ML estimates for real and hypothetical materials

| formula | symmetry | method | result |
|---|---|---|---|
| tetragonal Mg2NiGa | P4/mmm, tetragonal | ML-DFT (r2SCAN) | universal anisotropy index 3.0 |
| monoclinic BeZrF6 | P21/c, monoclinic | ML-DFT (r2SCAN) | vibrational free energy (600 K) -59 meV/atom |
| tetragonal MgGa9Al2 | P4/mmm, tetragonal | ML-DFT (r2SCAN) | hydrostatic bulk modulus 64 GPa |
| C10H14Ga2Cl4MnN2O4 | P-1 | ML-r2SCAN+rVV10 | vibrational free energy (100 K) 184.0 meV/atom |
| monoclinic Pb6Te5 | C2/m, monoclinic | ML-r2SCAN+rVV10 | interband ε2 (2 eV) 37.0 |
| cubic Mg2Pt | Fd-3m, cubic | ML-DFT (r2SCAN) | interband ε2 (3 eV) 9.4 |
| ScIn5GeTe4 | P21/m | ML-r2SCAN+rVV10 | least unscreened plasma energy over polarisations 1.64 eV |
| trigonal Y3CoAl2O9 | P-3m1, trigonal | ML-r2SCAN+U shifted to the HSE06 gap | birefringence at 589 nm 0.0097 |
| monoclinic Y3In3Ga2Ge2Au8 | P21/c, monoclinic | ML-DFT (r2SCAN) | reflectance (550 nm) 60.9 % |
| monoclinic RbTl2SeF | P21/m, monoclinic | ML-r2SCAN+rVV10 shifted to the HSE06 gap | onset of direct absorption at 10 per μm 2.35 eV |
| In2AlAs3 | Cc | ML-r2SCAN+rVV10 and r2SCAN | strongest infrared line 336 cm-1 |
| tetragonal BeAs2O6 | P42/mnm, tetragonal | ML-r2SCAN shifted to the HSE06 gap | refractive index at 589 nm (along c) 2.03 |